Compound; Theory; Remark; Threshold voltage shift [V]
amorphous SiO₂–HfO₂ dielectric stack incorporating a layer of C–Ga–O with cation fractions of 75% C and 25% Ga; ML-r2SCAN meta-GGA; "a learned potential made the glass; this method failed a lab check; the HfO2 is largely crystalline"; -0.369